Surrogate-model predictions

crystal, theory, remark, work of interfacial separation [J m-2]
Tm(0001) covered by LaCu2(0001), ML-estimated r2SCAN+rVV10, -, 3.05
MoP(0001) covered by Pt(111), ML-estimated r2SCAN+rVV10, -, 5.43
MoSi2(001) covered by Ni3N(0001), ML-estimated r2SCAN+rVV10, -, 4.85
I41/amd Sn(100) on Fdd2 Au2O3(100), ML-estimated r2SCAN+rVV10, this method failed a lab check: work of separation, 3.4